ML estimates for known or invented materials (not first-principles results)

| crystal | symmetry | functional | estimated bandgap energy [eV] |
|---|---|---|---|
| Br12 C1 Ti7 | R3 | ML-DFT-HSE06 | 1.25 |
| Ba2 O6 Sn1 Sr1 | Fm-3m | ML-DFT-HSE06 | 0.98 |